amorphous (La2O3)0.8(Al2O3)0.08(Nb2O5)0.09(Bi2O3)0.03
functional: ML-r2SCAN+rVV10
remark: a learned potential made the glass
gravimetric density: 6.06 g/cc

amorphous Hf86B14 oxide
functional: ML-r2SCAN+rVV10
remark: a learned potential made the glass
gravimetric density: 8.74 g/cc

amorphous (GeO2)0.56(ZnO)0.44
functional: ML-r2SCAN+rVV10
remark: a learned potential made the glass
gravimetric density: 4.77 g/cc

amorphous Ag22Ti7Te44Se27
functional: ML-r2SCAN+rVV10
remark: a learned potential made the glass
gravimetric density: 6.22 g/cc

amorphous (BaO)0.712(SiO2)0.241(Nb2O5)0.047
functional: ML-r2SCAN+rVV10
remark: a learned potential made the glass
gravimetric density: 4.99 g/cc

amorphous Mo45Cu55
functional: ML-r2SCAN meta-GGA
remark: a learned potential made the glass
gravimetric density: 9.49 g/cc

Co63Zr21Y16 glass
functional: ML-r2SCAN meta-GGA
remark: a learned potential made the glass
gravimetric density: 7.20 g/cc

amorphous Hf0.55Al0.45O1.041N0.49
functional: ML-r2SCAN+rVV10
remark: a learned potential made the glass
gravimetric density: 7.38 g/cc

amorphous (B2O3)0.274(MgO)0.395(SiO2)0.331
functional: ML-r2SCAN+rVV10
remark: a learned potential made the glass
gravimetric density: 2.39 g/cc

amorphous Zr48Sr38Cu4N10
functional: ML-r2SCAN meta-GGA
remark: a learned potential made the glass
gravimetric density: 4.31 g/cc

amorphous Sb12Te50Se38
functional: ML-r2SCAN+rVV10
remark: a learned potential made the glass
gravimetric density: 5.39 g/cc

amorphous Sc35As28Te37
functional: ML-r2SCAN+rVV10
remark: a learned potential made the glass
gravimetric density: 4.85 g/cc

melt-quenched amorphous Hf0.36Zr0.33Al0.31O1.845
functional: ML-r2SCAN+rVV10
remark: a learned potential made the glass
gravimetric density: 6.51 g/cc

amorphous (BaO)0.98(SrO)0.02
functional: ML-r2SCAN+rVV10
remark: a learned potential made the glass
gravimetric density: 5.48 g/cc

amorphous (SiO2)0.57(SrO)0.43
functional: ML-r2SCAN+rVV10
remark: a learned potential made the glass
gravimetric density: 3.45 g/cc

amorphous (SrO)0.4(ZrO2)0.35(HfO2)0.25
functional: ML-r2SCAN+rVV10
remark: a learned potential made the glass
gravimetric density: 5.90 g/cc

amorphous Hf0.88Mg0.12O1.367N0.342
functional: ML-r2SCAN+rVV10
remark: a learned potential made the glass
gravimetric density: 9.24 g/cc

amorphous Fe59Ni21B12W8
functional: ML-r2SCAN meta-GGA
remark: a learned potential made the glass
gravimetric density: 9.07 g/cc

amorphous Ti49Hf27Zr12Nb12 oxide
functional: ML-r2SCAN+rVV10
remark: a learned potential made the glass
gravimetric density: 5.78 g/cc

amorphous (CaO)0.81(Y2O3)0.19
functional: ML-r2SCAN+rVV10
remark: a learned potential made the glass
gravimetric density: 3.64 g/cc

amorphous Si0.66Sr0.26B0.08O0.85N0.567
functional: ML-r2SCAN+rVV10
remark: a learned potential made the glass
gravimetric density: 3.17 g/cc

amorphous (TeO2)0.8(SiO2)0.16(MgO)0.04
functional: ML-r2SCAN+rVV10
remark: a learned potential made the glass
gravimetric density: 5.11 g/cc

amorphous Ba39Ta35Ti14Zr12 oxide
functional: ML-r2SCAN+rVV10
remark: a learned potential made the glass
gravimetric density: 6.06 g/cc

amorphous Ge25As5P6Se64
functional: ML-r2SCAN+rVV10
remark: a learned potential made the glass
gravimetric density: 4.08 g/cc

amorphous (B2O3)0.448(TiO2)0.507(Y2O3)0.045
functional: ML-r2SCAN+rVV10
remark: a learned potential made the glass
gravimetric density: 2.93 g/cc

Sc60Cu40 glass (at.%)
functional: ML-r2SCAN meta-GGA
remark: a learned potential made the glass
gravimetric density: 4.55 g/cc

amorphous (TiO2)0.515(Nb2O5)0.227(GeO2)0.258
functional: ML-r2SCAN+rVV10
remark: a learned potential made the glass
gravimetric density: 4.11 g/cc

amorphous Ge34As18Te48
functional: ML-r2SCAN+rVV10
remark: a learned potential made the glass
gravimetric density: 5.31 g/cc

amorphous (Al2O3)0.852(ZrO2)0.148
functional: ML-r2SCAN+rVV10
remark: a learned potential made the glass
gravimetric density: 3.41 g/cc

amorphous (HfO2)0.75(TeO2)0.25
functional: ML-r2SCAN+rVV10
remark: a learned potential made the glass
gravimetric density: 8.15 g/cc

amorphous P0.85La0.15O1.126N0.816
functional: ML-r2SCAN+rVV10
remark: a learned potential made the glass
gravimetric density: 3.38 g/cc

amorphous Fe60Ca20Hf20
functional: ML-r2SCAN meta-GGA
remark: a learned potential made the glass
gravimetric density: 7.02 g/cc